# Predictions of a model fitted to DFT for known or invented materials (not first-principles results)

When BaThAs2S2O12 (P-1) is calculated with ML-r2SCAN, the ρ_calc is 4.75 g cm⁻³.